Neural-network predictions for materials that may not exist

- In(101)/ζ-Fe2N-type W2C(101) interface: ML-r²SCAN+rVV10 (remark: this method failed a lab check) work of separation 2.46 J/m²